ML estimates for known or invented materials (not calculations):

Formula; Space group; Case; Functional; Remark; Ionization energy [eV]
Tm2(Hf2O4)3·6H2O; P-1; (-121) surface plane, from the bulk band edges; ML-r2SCAN+rVV10; 4f levels left out; 4.16